Surrogate-model predictions for possibly hypothetical materials (not first-principles results).

Calculations on an yttrium orthosilicate (11-1) (C2/c)/tin disulfide (0001) (P-3m1) stack with ML-r2SCAN+rVV10 (remark: this method failed a lab check) yield a W_sep of 0.34 J/m².

With ML-r2SCAN with HSE06's shift, we obtain for amorphous GeAsSe (atomic ratio Ge:As:Se = 17:44:39) (remark: a learned potential made the glass; this method failed a lab check) a predicted E_Tauc of 1.28 eV.

Calculations on amorphous Bi21.1Pb16Ti5.1O57.8 with ML-r2SCAN+rVV10 (remark: a learned potential made the glass) yield a Young's modulus of 35.2 GPa.

With ML-HSE, we obtain for CaSF6(0001) (R-3) (from the bulk band edges) an E_vac − E_VBM of 8.67 eV.

Calculations on CrGeTe3 (R-3) with ML-r2SCAN and r2SCAN+rVV10 yield a static εr of 14.7.

With ML-r²SCAN, we obtain for SrLuSi4N7 (P6_3mc) a static εr of 13.2.

With ML-r2SCAN and r2SCAN+rVV10, we obtain for In5AgSnSe10 (P-42m) a static εr of 11.4.

With ML-r²SCAN, we obtain for Zr12V8Cr2W3N10 (I4/mmm) a predicted band gap Eg of 0.00 eV.

Calculations on RaSi(PO4)2 (C2/m) with ML-r²SCAN yield an average electron effective mass of 0.48 m0.

With ML-r²SCAN, we obtain for cadmium sulfide (0001) with an yttrium arsenide overlayer an interfacial energy of -0.93 J/m².

Calculations on K3La2YSe6 (C2/m) with ML-r2SCAN+rVV10 yield an average electron effective mass of 0.63 m0.

With ML-GGA-PBEsol, we obtain for the (311) surface of Sc2CrGa (Fm-3m) a work function Φ of 3.43 eV.

With ML-r2SCAN with HSE06's shift, we obtain for amorphous SiBS (atomic ratio Si:B:S = 29:32:39) (remark: a learned potential made the glass; this method failed a lab check) a predicted E_Tauc of 1.88 eV.

With ML-r²SCAN, we obtain for ScIr6Cu (Fm-3m) a plasma frequency of 5.54 eV.

Calculations on Sr4IrIn (C2/c) with ML-r²SCAN yield a predicted band gap Eg of 0.00 eV.

Calculations on CrV2O6 (C2/m) with ML-r2SCAN+rVV10 yield a formation energy from the elements of -2.51 eV per atom.

Calculations on Mg3Se2O (P-3m1) with ML-r2SCAN+rVV10 yield a hole eff. mass of 0.94 m0.

With ML-r²SCAN, we obtain for Ca4AgBRu2 (P4/mmm) a bulk modulus B of 53 GPa.

With ML-r²SCAN, we obtain for MgInGaO4 (R3m) an average electron effective mass of 0.28 m0.

With an ML model of a learned potential, we obtain for amorphous GeSiSbTeSe (atomic ratio Ge:Si:Sb:Te:Se = 11:15:25:26:23) a density of 4.76 g/cc.

With ML-r²SCAN, we obtain for Y2WMoB8 (R-3) a predicted band gap Eg of 0.00 eV.

With ML-r²SCAN, we obtain for K2TlNpO5 (Immm) a r2SCAN electronic dielectric constant of 4.17.

With ML-r²SCAN, we obtain for NaLi (Fd-3m) a bulk modulus B of 11.4 GPa.

Calculations on amorphous SiO2/HfO2 with an oxide layer of 75% Pr and 25% Lu with ML-r²SCAN (remark: a learned potential made the glass; this method failed a lab check; the HfO2 is largely crystalline) yield a threshold voltage shift of -0.523 V.

With ML-HSE, we obtain for TlAg9Bi2O8 (Pnma) a predicted band gap Eg of 2.09 eV.

Calculations on ScRh4Ge2 (P42/mnm) with ML-r²SCAN yield a predicted band gap Eg of 0.00 eV.

Calculations on Ti migration by the vacancy mechanism in AcTiGe3 (P63/mmc) (path: the easiest) with ML-r2SCAN on a learned potential's paths yield a migration barrier of 2.56 eV.

Calculations on beryllium telluride (110) with a ScIr2 overlayer with ML-r2SCAN with HSE06 band edges (remark: this method failed a lab check) yield an n-type Schottky barrier of 1.58 eV.

With ML-r2SCAN+D3, we obtain for amorphous GaSbTe (atomic ratio Ga:Sb:Te = 30:8:62) (remark: a learned potential made the glass) a predicted band gap excluding tail states of 1.19 eV.

With ML-r2SCAN, quasi-harmonic to first order, we obtain for Mg4V2S9 (P-3c1) a r2SCAN-calculated average linear thermal expansivity at T = 300 K of 14.9 10⁻⁶/K.

With ML-r²SCAN, we obtain for BaYNbO5 (R-3) a formation energy from the elements of -3.35 eV per atom.

Calculations on a neutral Cu vacancy in Cu3SbHg4 (P-4m2) (Cu-rich) with ML-r2SCAN+rVV10 yield an energy of formation of -0.08 eV.